YGe3(010) on a BaAg2(121) substrate
functional: ML-r²SCAN+rVV10
remark: this method failed a lab check
interface separation energy: 1.87 J m⁻²

Mg2Sn(111) on a cubic C(110) substrate, coincidence cell 2
functional: ML-r²SCAN+rVV10
remark: this method failed a lab check
interface separation energy: 1.85 J m⁻²

Cmc21 ZrGeTe4(010) on Pm-3m SrZrO3(110)
functional: ML-r²SCAN+rVV10
remark: this method failed a lab check
interface separation energy: 0.39 J m⁻²

NdS(100) on a GaOF(0001) (R-3m) substrate
functional: ML-r²SCAN+rVV10
remark: this method failed a lab check
interface separation energy: 1.13 J m⁻²

Cu2WS4(001) on a trigonal SiO2(10-10) substrate
functional: ML-r²SCAN+rVV10
remark: this method failed a lab check
interface separation energy: 0.64 J m⁻²

Sr2NI(0001) on an InP(111)B substrate
functional: ML-r²SCAN+rVV10
remark: this method failed a lab check
interface separation energy: 0.32 J m⁻²

Ge(110) on a K3OI(100) substrate
functional: ML-r²SCAN+rVV10
remark: this method failed a lab check
interface separation energy: 1.27 J m⁻²

PtCoO2(0001) on a bcc W(100) substrate, coincidence cell 3
functional: ML-r²SCAN+rVV10
remark: this method failed a lab check
interface separation energy: 6.74 J m⁻²

Fe2B(101) on a BeS(111)A substrate, coincidence cell 3
functional: ML-r²SCAN+rVV10
remark: this method failed a lab check
interface separation energy: 1.72 J m⁻²

C2/c Bi2Se3O10(11-1) on Fm-3m KF(100)
functional: ML-r²SCAN+rVV10
remark: this method failed a lab check
interface separation energy: 0.33 J m⁻²

CaO(100) on a Si(100) substrate, coincidence cell 3
functional: ML-r²SCAN+rVV10
remark: this method failed a lab check
interface separation energy: 1.03 J m⁻²

R-3c Ga2O3(01-12) on Pbcn Mo2C(010)
functional: ML-r²SCAN+rVV10
remark: this method failed a lab check
interface separation energy: 3.43 J m⁻²

TaSb2(20-1) on a CuAlS2(101) substrate
functional: ML-r²SCAN+rVV10
remark: this method failed a lab check
interface separation energy: 0.65 J m⁻²

P31c Si3N4(10-10) on Fm-3m BaS(100)
functional: ML-r²SCAN+rVV10
remark: this method failed a lab check
interface separation energy: 1.46 J m⁻²

BaMg2Bi2(0001) on a CsS(101) substrate, coincidence cell 2
functional: ML-r²SCAN+rVV10
remark: this method failed a lab check
interface separation energy: 0.49 J m⁻²

P63mc BeO(10-10) on Fm-3m ZrO2(111)
functional: ML-r²SCAN+rVV10
remark: this method failed a lab check
interface separation energy: 1.17 J m⁻²

hexagonal C(0001) on an AuBr(001) substrate, coincidence cell 2
functional: ML-r²SCAN+rVV10
remark: this method failed a lab check
interface separation energy: 0.24 J m⁻²

Co2FeAl(100) on a cubic PbTiO3(100) substrate
functional: ML-r²SCAN+rVV10
remark: this method failed a lab check
interface separation energy: 3.04 J m⁻²

AlF3(10-11) on a Bi2O2Se(112) substrate
functional: ML-r²SCAN+rVV10
remark: this method failed a lab check
interface separation energy: 0.72 J m⁻²

P63/mmc VP(10-10) on Pm-3m CsPbCl3(100)
functional: ML-r²SCAN+rVV10
remark: this method failed a lab check
interface separation energy: 0.44 J m⁻²

F-43m DyNiSb(110) on Immm Rb2PtS2(001)
functional: ML-r²SCAN+rVV10
remark: this method failed a lab check
interface separation energy: 0.51 J m⁻²

BiNbO4(010) on a hexagonal MoTe2(0001) substrate
functional: ML-r²SCAN+rVV10
remark: this method failed a lab check
interface separation energy: 0.28 J m⁻²

Pm-3m ScPt(110) on P-3m1 HfTe2(0001)
functional: ML-r²SCAN+rVV10
remark: this method failed a lab check
interface separation energy: 0.93 J m⁻²

SrNb4O6(001) on a Li2PdO2(001) substrate, coincidence cell 2
functional: ML-r²SCAN+rVV10
remark: this method failed a lab check
interface separation energy: 1.60 J m⁻²